Predictions of a model fitted to DFT for possibly hypothetical materials (not simulated directly):

AgAl$_{5}$Te$_{8}$ (F$\bar{4}$3m), 300 K
functional: ML-r2SCAN
median free path (heat carriers): 44 nm

Ba4RhAu (C2/c)
functional: ML-r2SCAN+rVV10
highest plasma frequency: 2.19 eV

YCoNi$_{2}$ (R3m)
functional: ML-r2SCAN
daylight through a 10 nm film: 22.7 %

Ag$_{2}$SnPbAu$_{3}$ (F$\bar{4}$3m)
functional: ML-r2SCAN
reflectance (633 nm): 66.4 %

Mn2As5O15 (P2/c)
functional: ML-r2SCAN+U
states at the Fermi level: 0.089 per eV per atom

TaZnAl (Amm2)
functional: ML-r2SCAN
Young's modulus: 292 GPa

CoCuPdPt (I$\bar{4}$m2)
functional: ML-r2SCAN
sunlight absorbed by an opaque piece: 31.9 %

Pd(001) on HfO2(110) (polar orthorhombic hafnia structure)
functional: ML-r2SCAN+rVV10
spacing: 2.05 Å

MgPtSO$_{6}$ (P312), 300 K
functional: ML-r2SCAN
four phonon percent of heat carrying phonons scattering: 3.50

K$_{4}$BiSb$_{3}$Se$_{8}$ (P6$_{3}$)
functional: ML-r2SCAN+rVV10
bulk over shear modulus: 1.84

C$_{4}$H$_{9}$Br$_{2}$NO$_{2}$Pb$_{2}$ (P$\bar{1}$)
functional: ML-r2SCAN+rVV10
distance to the next valence band: 0.071 eV

Mg3CoTc3GeBi2 (P-3)
functional: ML-r2SCAN
transverse sound speed: 2.24 km/s

K$_{3}$YAs$_{2}$ (Ibam)
functional: ML-r2SCAN+rVV10 shifted to the HSE06 gap
refractive index at 589 nm (along c): 2.90

Ni6Mo9Ru15Pt10 (P63/mmc)
functional: ML-r2SCAN
rms Fermi velocity: 2.42 ×10⁵ m/s

Pd$_{2}$Cu$_{3}$Pt (C2/c)
functional: ML-r2SCAN
interband ε2 (0.75 eV): 49.6

Ac$_{2}$Si$_{2}$Se$_{7}$ (P2$_{1}$/c)
functional: ML-r2SCAN
electron mass (along c): 1.16 m_e